Surrogate-model predictions

Q: What does ML-r2SCAN+rVV10 give for a TiSe2(0001) (P-3m1)/Li(110) (Im-3m) junction?
A: The work of separation W_sep is 1.9 J m-2.

Task: estimate the ML-r2SCAN+rVV10 result for a Cu2SnS3(010) (Cc)/Zn2V2O7(021) (C2/m) junction.
Answer: work of separation W_sep 0.88 J m-2

Q: What does ML-r2SCAN+rVV10 give for P-42m AgIn5Se8(001) on Fd-3m ZnAl2O4(100)?
A: The work of separation W_sep is 0.69 J m-2.

Task: estimate the ML-r2SCAN+rVV10 result for a NbP(001) (I41md)/CdS(110) (F-43m) junction (remark: this method failed a lab check: work of separation).
Answer: work of separation W_sep 2.26 J m-2